Estimates from a network trained on simulations (not first-principles results).

We ran ML-r²SCAN+U and HSE06 on Mn4V4O11 [Immm] and found that its electronic permittivity is 5.01.
When Hf2O(AsO4)2 [Cmce] is calculated with ML-r2SCAN, the electronic permittivity is 3.38.
We ran ML-HSE06 on the $\mathrm{As_{S}}$ defect in gallium(III) sulfide (Ga$_2$S$_3$) [P6$_1$] (remark: further charges may be stable) and found that its transition level above valence band (0/-1) is 0.94 eV.
When amorphous Si96Ni4 oxynitride with 45% N is calculated with ML-r²SCAN with HSE06's shift (remark: a learned potential made the glass; this method failed a lab check), the predicted Tauc gap is 4.51 eV.
We ran ML-r²SCAN with hybrid band edges on the a-P$_{0.9}$Ta$_{0.1}$O$_{2.5}$/InAs interface (remark: a learned potential made the glass; this method failed a lab check) and found that its electron barrier is 4.86 eV.
When Cd$_2$GeS$_3$SeZn [Cm] is calculated with ML-r²SCAN+rVV10, the shear modulus is 18.7 GPa.
We ran ML-r2SCAN on Cd$_2$P$_4$SiSn [Pba2] and found that its static permittivity is 12.2.
When Cl$_6$Fr$_2$NaTl [Fm$\bar{3}$m] is calculated with ML-r²SCAN+rVV10 (remark: without LO-TO splitting), the top optical phonon is 271 cm-1.
When the AlN (0001)/Zr$_2$Cu interface is calculated with ML-r2SCAN, the interface energy is 1.47 J/m².
We ran ML-r²SCAN+rVV10 on Te$_5$Ti$_2$V [P$\bar{3}$m1] and found that its energy of formation is -0.76 eV/atom.
When La3Ni2Al9 [R-3] is calculated with ML-r2SCAN, the predicted band gap is 0.00 eV.
When Mn$_2$SSb$_2$ScSeY [Amm2] is calculated with ML-r²SCAN+rVV10, the bulk modulus is 65 GPa.
When a neutral C vacancy in Sc4MgC2Te [P-6m2] (C-rich) is calculated with ML-r2SCAN, the defect formation energy is 2.21 eV.
When AuGaSr$_2$ [P4mm] is calculated with ML-r2SCAN, the plasma frequency is 3.66 eV.
We ran an ML model of the study of a defect (r²SCAN+rVV10, against HSE06's band edges) on the $\mathrm{H_{i}}$ defect in As$_2$MoTe$_2$ [P3m1] (remark: further charges may be stable) and found that its defect's formation energy in mid-gap, under the growth that favours it is 1.27 eV.
We ran ML-HSE06 on Ge$_2$O$_5$Zn [Cmcm] and found that its energy of formation is -1.62 eV/atom.
We ran ML-r²SCAN+rVV10 on Ni$_9$O$_{21}$Sn$_2$W$_3$ [C2/m] and found that its predicted band gap is 0.29 eV.
When Ni$_2$SnY$_5$ [P4$_1$2$_1$2] is calculated with ML-r2SCAN, the predicted band gap is 0.00 eV.
When Sb on P's site in InP [P63mc] (in the growth that favours it most) is calculated with ML-r²SCAN+rVV10 with HSE06 band edges (remark: further charges may be stable), the formation energy with Fermi level in mid gap is 0.32 eV.
We ran ML-r²SCAN+rVV10 on Y$_2$C$_3$ (100) on cubic ZrO$_2$ (111) (remark: this method failed a lab check) and found that its work of separation is 1.29 J/m².
When glassy W$_{0.7}$Zr$_{0.12}$Hf$_{0.11}$Zn$_{0.07}$O$_{2.63}$ is calculated with ML-r²SCAN+rVV10 (remark: a learned potential made the glass), the density is 5.73 g/cm³.
When SnGa [I41/amd] is calculated with ML-r2SCAN, the predicted band gap is 0.00 eV.
When Te$_6$TiZr$_2$ [C2/m] is calculated with ML-r²SCAN+rVV10, the plasma frequency is 2.00 eV.
We ran ML-r²SCAN+rVV10 with HSE06 band edges on monolayer PdSe2 on In(001) (remark: this method failed a lab check) and found that its electron barrier is 0.65 eV.